All results below come from a machine-learned surrogate that estimates what the named method would give; none is a calculation or measurement. Some random noise has been added.

The ML-predicted DFT-HSE06 number for the binding energy E_b (neutral defects, energy released on pairing) of an interstitial Pt atom complexed with a C atom occupying a Ti lattice site in rutile TiO₂ (No. 136) is 1.4 eV.
With ML-predicted DFT-HSE06, the pair binding energy for neutral pair from neutral constituents (positive if bound) for a vacancy of S next to interstitial S in 2H-MoS2 (P63/mmc) is 5.1 eV.
For reference, the ML-predicted DFT-HSE06 binding energy (positive if they attract) (between neutral defects) for a vacancy of Zn next to P on Zn's site in zinc-blende ZnSe (F-43m) is 3.07 eV.
For a system consisting of interstitial Fe next to interstitial vanadium in wurtzite AlN (P63mc), the ML-predicted DFT-HSE06 Eb (neutral defects, energy released on pairing) is 1.12 eV.
The entry for a nearest-neighbor Bi<sub>O</sub>–Mn<sub>Ge</sub> pair in rutile GeO<sub>2</sub> (P4<sub>2</sub>/mnm, No. 136) records the ML-predicted DFT-HSE06 E<sub>bind</sub> (neutral pair from neutral constituents, positive = bound) as 1.88 eV.
As for Hf-site Y adjacent to O-site Te (Y_Hf–Te_O) in m-hafnium oxide, the binding energy (positive if they attract) (between neutral defects) with ML-predicted DFT-HSE06 comes out at 1.5 eV.
The short answer is that the ML-predicted DFT-HSE06 binding energy (positive if they attract) (between neutral defects) for the Mn–Ga complex (Mnᵢ–Ga_W) in 2H-tungsten disulfide is about 1.9 eV.
The ML-predicted DFT-HSE06 functional places the E_bind (positive if bound) for neutral defects for the manganese-rhenium pair (Mn_W–Re_W) in 2H-WSe₂ at 0.5 eV.
Estimated E_bind (isolated defects minus complex) for neutral defects for a nearest-neighbor Zrᵢ–As(W) pair in 2H-WS₂ (ML-predicted DFT-HSE06): 2.28 eV.
If you need the binding energy of the complex (neutral defects, positive if bound) for an O_i-Hf_i pair in h-BN (P6_3/mmc, No. 194), ML-predicted DFT-HSE06 gives 5.6 eV.
Applied to the 1NN complex of one Li atom adsorbed on the sheet with a single Ag atom replacing Te in ML MoTe2, ML-predicted DFT-HSE06 gives the pair binding energy (neutral charge states, negative if unbound) as 1.23 eV.
Using ML-predicted DFT-HSE06, we find that the binding energy of the complex (isolated defects minus complex) for neutral defects for a complex of the Pd interstitial and an As-for-N substitution (Pdᵢ–As(N)) in wurtzite GaN (P6₃mc) is 0.9 eV.
ML-predicted DFT-HSE06 puts the E_bind for neutral defects (positive means attraction) for the complex formed by interstitial F and Ge on the Zn site in zinc-blende ZnS (F-43m) at 3.6 eV.
The predicted association energy for neutral pair from neutral constituents (positive = bound) for the Bi_Hf–Co_i complex in m-HfO2, using ML-predicted DFT-HSE06, is 1.5 eV.
When S incorporated on the O sublattice complexed with an interstitial Mn atom in HfSiO4 (I41/amd) is treated with ML-predicted DFT-HSE06, the E_bind for neutral defects (positive = bound) is 0.0 eV.
Our ML-predicted DFT-HSE06 estimate of the complex binding energy (neutral pair from neutral constituents, energy cost of separating the pair) for a Cr–vacancy defect pair (Cr_Al–V_Al) in θ-Al2O3 (C2/m) is 3.29 eV.
The value we adopt for the ML-predicted DFT-HSE06 binding energy (positive if they attract) (between neutral defects) of a defect pair of a fluorine-for-oxygen substitution and an interstitial niobium atom (F<sub>O</sub>–Nb<sub>i</sub>) in IGZO (P2/m, long-range-ordered alloy) is about 0.2 eV.
